{"compound": "HfAl2Si", "space_group": "I-4m2, no. 119", "method": "ML-r2SCAN", "ΔH_f [eV atom⁻¹]": -0.41}
{"compound": "Ag(111) contact to monolayer GaTe", "method": "ML-r2SCAN+rVV10", "work per unit area to rigidly separate the interface [J m-2]": 0.62}